# Properties predicted by machine learning for known or invented materials

crystal & space group & method & remark & result \\
\hline
(1 3 0) Hf19Si20 surface & Cmcm & ML-RPBE & - & ΔE_N (RPBE) -1.42 eV \\
PrRuH3 & Cmcm & ML-r2SCAN & 4f levels left out & estimated energy band gap 0.00 eV \\
La3Sc2AlO9 & P-1 & ML-HSE06 & - & estimated energy band gap 5.79 eV \\
BaPd4Sn12 & Im-3 & ML-r2SCAN+rVV10 & - & heat of formation -0.34 eV/atom \\